Estimates from a network trained on simulations:

monolayer MoSSe (S side down) in contact with Al(100)
functional: ML-r2SCAN+rVV10
unrelaxed work of adhesion: 0.49 J m⁻²